{"formula": "GaAs(110) [F-43m]/AlSb(110) [F-43m] stack", "xc": "ML-r2SCAN+rVV10 with HSE06 band edges", "conduction-band edge of GaAs above that of AlSb [eV]": -0.23}
{"formula": "CaSnF6(01-12) [R-3]/Ba3P4(010) [Fdd2] stack", "xc": "ML-r2SCAN+rVV10 with HSE06 band edges", "conduction-band edge of CaSnF6 above that of Ba3P4 [eV]": 0.07}
{"formula": "RbH(100) [Fm-3m]/NaBr(110) [Fm-3m] stack", "xc": "ML-r2SCAN+rVV10 with HSE06 band edges", "conduction-band edge of RbH above that of NaBr [eV]": 0.01}
{"formula": "MgMoN2(0001) [P63/mmc]/Cu2ZnSiS4(010) [Pmn21] stack", "xc": "ML-r2SCAN+rVV10 with HSE06 band edges", "conduction-band edge of MgMoN2 above that of Cu2ZnSiS4 [eV]": 0.80}